Crystal, Method, VBM of ZrO2 relative to AlAsO4 [eV]
polar orthorhombic ZrO2 (100)/AlAsO4 (0001) interface, ML-r²SCAN+rVV10 with HSE06 band edges, 1.01